Learned estimates of DFT results for real and hypothetical materials

| Compound | Symmetry | System | Functional | Remark | Result |
|---|---|---|---|---|---|
| ScIn₃N₄(0 0 1) surface | P1, No. 1 | - | ML-r2SCAN | - | surface energy 1.54 J/m2 |
| β-Al₀.₅In₀.₂₅Ga₁.₂₅O₃/β-Al₁.₅In₀.₂₅Ga₀.₂₅O₃ on β-Al₁.₅Ga₀.₅O₃(−201) | - | - | an ML model of a dielectric-dependent hybrid + spin-orbit coupling | this method failed a lab check | hole barrier from the first layer into the second 0.35 eV |
| GaSb₀.₉₃₇₅As₀.₀₆₂₅/GaSb on GaSb(001) | - | - | ML-HSE06 + spin-orbit coupling | this method failed a lab check | electron barrier from the first layer into the second 0.10 eV |
| CaCo₂SiC | Cmcm, No. 63 | - | ML-r2SCAN | - | plasma frequency 3.10 eV |
| amorphous tungsten lanthanum oxide (La/(W+La) = 0.16) | - | - | ML-r2SCAN+rVV10 | a learned potential made the glass | density 5.62 g/cm³ |
| cubic Li₂Te(110) on top of orthorhombic RuP₂(010) | - | - | ML-r2SCAN+rVV10 with HSE06 band edges | - | valence offset (film less substrate) -0.38 eV |
| MgP₂ | Pnnm, No. 58 | - | ML-r2SCAN | without LO-TO splitting | top optical phonon 464 cm-1 |
| Al | Fm-3m | dilute W solute | ML-r2SCAN | - | heat of solution from its element -0.13 eV |
| Mg3La on ZnO(000-1) | - | - | ML-r2SCAN with HSE06 band edges | this method failed a lab check | electron barrier -0.19 eV |
| La₃CeO₄Se₃ | Amm2, No. 38 | - | ML-r2SCAN | - | estimated band gap 0.35 eV |
| Ti₄Ge₃SiO₁₆ | P-42m, No. 111 | - | ML-HSE06 | - | estimated band gap 3.73 eV |
| In0.9375Al0.0625As0.875Sb0.125/AlAs0.25Sb0.75 on InP(001) | - | - | ML-HSE06 + spin-orbit coupling | this method failed a lab check | hole barrier from the first layer into the second 0.03 eV |
| Ca₀.₅Pb₀.₅Zr₀.₇₅Sn₀.₂₅O₃/YLu₀.₅Sc₀.₅O₃ on LaInO₃(001) | - | - | an ML model of a dielectric-dependent hybrid + spin-orbit coupling | this method failed a lab check | electron barrier from the first layer into the second 1.49 eV |
| Y₂Zr₄Sn₂O₁₃ | Pnma, No. 62 | - | ML-r2SCAN | - | mean electron mass 1.34 m_e |
| amorphous SiO2/HfO2 with an oxide layer of 75% Ta and 25% Sc | - | - | ML-r2SCAN | a learned potential made the glass; this method failed a lab check; the HfO2 is largely crystalline | threshold shift -0.119 V |
| YAgS₂(1 0 1) surface | I4₁md, No. 109 | from the bulk band edges | ML-HSE06 | - | ionization energy 5.67 eV |
| amorphous B₀.₈Ti₀.₂O₁.₁₆N₀.₂₉ on a Ge substrate | - | - | ML-r2SCAN with hybrid band edges | a learned potential made the glass; this method failed a lab check | electron barrier 2.54 eV |
| Ba₂SnS₄ | Ama2, No. 40 | Ba-on-S antisite defect | ML-DD-RSH-CAM | further charges may be stable | transition level above valence band (+1/0) 2.85 eV |
| CaInS₃ | P2₁/c, No. 14 | at 300 K | ML-r2SCAN | - | isotopically pure lattice thermal conductivity 1.15 W/(m K) |
| ML α-In₂Se₃ (tetrahedral In down)/Cd(10-10) | - | - | ML-r2SCAN+rVV10 with HSE06 band edges | this method failed a lab check | electron barrier 0.15 eV |
| VFeNi₁₄ | P4₂/nmc, No. 137 | - | ML-r2SCAN | - | bulk modulus 218 GPa |
| Sr₅Ca₂Rh₃ | Cc, No. 9 | - | ML-r2SCAN | - | shear modulus 13.4 GPa |
| TlZnP₃O₉ | Pbcm, No. 57 | - | ML-r2SCAN | - | bulk modulus 46.3 GPa |
| Mg4IrO6 | R-3c | Mg migration by the interstitial mechanism, path: the easiest | ML-r2SCAN on a learned potential's paths | - | migration barrier 0.80 eV |